Estimated by a model fitted to DFT

MgS(100) covered by Bi2Ru2O7(100) by ML-predicted r2SCAN+rVV10 (remark: this method failed a lab check: work of separation) → separation work 1.01 J/m²
GaAs(111)B covered by Zn(0001) by ML-predicted r2SCAN+rVV10 (remark: this method failed a lab check: work of separation) → separation work 1.28 J/m²
CaSO4(001) covered by Pd2Si(10-10) by ML-predicted r2SCAN+rVV10 (remark: this method failed a lab check: work of separation) → separation work 0.41 J/m²
PdCoO2(01-12) covered by MoP2(010) by ML-predicted r2SCAN+rVV10 → separation work 1.3 J/m²
Pm-3m ScAl3(111) on P21/c MoO2(010) by ML-predicted r2SCAN+rVV10 → separation work 2.75 J/m²
I-42d ZnGeAs2(110) on Cc Ga2Se3(010) by ML-predicted r2SCAN+rVV10 → separation work 1.27 J/m²
NdCd(100) covered by Ti3InN(100) by ML-predicted r2SCAN+rVV10 → separation work 2.42 J/m²
CaMg2N2(0001) covered by HfSi(110) by ML-predicted r2SCAN+rVV10 (remark: this method failed a lab check: work of separation) → separation work 1.6 J/m²
KDyS2(0001) covered by RuAs2(010) by ML-predicted r2SCAN+rVV10 → separation work 0.24 J/m²
SiTe2(01-11) covered by Pd7Se2(001) by ML-predicted r2SCAN+rVV10 → separation work 1.64 J/m²
P63/mmc NiAs(10-11) on C2/m Nb6C5(11-1) by ML-predicted r2SCAN+rVV10 → separation work 3.39 J/m²
interface between Cu(111) and Ta-terminated TaN(10−12) (tungsten carbide structure) by ML-predicted r2SCAN+rVV10 (remark: this method has passed no lab check, and failed one on pairs that react) → ideal work of separation (W_sep) 3.73 J/m²
Ba3MgNb2O9(0001) covered by Ag(111) by ML-predicted r2SCAN+rVV10 (remark: this method failed a lab check: work of separation) → separation work 0.9 J/m²
ScSe(100) covered by TiAlN2(001) [rock salt (100)] by ML-predicted r2SCAN+rVV10 → separation work 0.93 J/m²
I4/mmm WSi2(001) on R-3m Y2C(10-14) by ML-predicted r2SCAN+rVV10 → separation work 3.2 J/m²
LaFeO3(110) covered by AlAs(110) by ML-predicted r2SCAN+rVV10 → separation work 1.56 J/m²
Li(100) covered by Co2MnGe(100) by ML-predicted r2SCAN+rVV10 → separation work 2.56 J/m²
KZnF3(100) covered by Ta(100) by ML-predicted r2SCAN+rVV10 (remark: this method failed a lab check: work of separation) → separation work 2.07 J/m²
YScO3(100) covered by Mg(0001) by ML-predicted r2SCAN+rVV10 (remark: this method failed a lab check: work of separation) → separation work 1.08 J/m²
SrSnO3(001) covered by Nb3S4(10-10) by ML-predicted r2SCAN+rVV10 (remark: this method failed a lab check: work of separation) → separation work 1.65 J/m²
Im-3m Ta(110) on I4/mcm Hf2Ge(112) by ML-predicted r2SCAN+rVV10 → separation work 3.91 J/m²
hexagonal MoS2(0001) covered by Ca5P3O12F(0001) by ML-predicted r2SCAN+rVV10 → separation work 0.31 J/m²
NdPO4(010) covered by ScGe(111) by ML-predicted r2SCAN+rVV10 (remark: this method failed a lab check: work of separation) → separation work 0.89 J/m²
NaH(100) covered by Ag(100) by ML-predicted r2SCAN+rVV10 (remark: this method failed a lab check: work of separation) → separation work 0.71 J/m²